Estimates, from a fitted model

Columns: ML-estimated Debye temperature [K]; ML-estimated total thermal conductivity [W/(m K)]
Ho2SeSTe4 is 181 21.2
Hf$_{0.25}$Mg$_{0.75}$Zn$_2$ is 329 29.1
Zr$_{15}$Eu$_2$Ga$_9$Si$_4$Ir$_3$ is 310 5.3
Zr$_{0.9}$Fe$_{5.4}$Co$_{0.6}$Sn$_6$ is 345 4.64
Ca$_{0.1}$Sr$_{0.9}$Pd$_3$P (I4$_1$md) is 226 15.9
TbTl6Fe6 is 226 6.6
Pd(InRh)$_2$ is 275 32.9
ErAl$_2$Si$_5$ is 429 22.7
Au$_{0.9}$Ru$_{0.1}$ is 158 33.9
DyYCo$_{10}$ is 335 16.9
Ho$_5$Al$_2$ is 218 4.00
Sm$_3$B$_2$Ir$_2$ is 239 5.7
TbTeCl is 203 1.43
Zr$_3$Ta is 170 13.5
SrCu$_3$Ru$_4$O$_{12}$ is 495 6.0
La(SnRh)$_2$ is 239 16.1
Ni$_{0.9}$Pd$_{0.1}$ is 429 144
K$_2$Sc$_3$GeAs$_5$ is 240 2.01
EuB$_9$Fe$_2$ is 726 11.0
CeAuSi is 250 2.73
Na$_2$RuSeO$_6$ is 364 2.52
Pb0.07Ge0.28Sn0.35In0.3Te is 173 0.55
ScH$_5$NOF$_4$ is 388 1.58
Lu$_3$S$_2$ is 254 16.2
SmNiS3 is 337 2.02
GdAg$_{0.95}$Cu$_{0.05}$Ge is 289 1.65
NaMnSe$_2$O$_6$ is 325 1.70
Ho$_2$H$_2$Te$_2$SO$_{11}$ is 310 1.16
Na$_2$Rh$_3$V is 286 24.4
Co$_{0.62}$O$_{0.38}$ is 401 9.2
MgPd2Al is 295 83
Rb8Bi2PdO10 is 205 0.91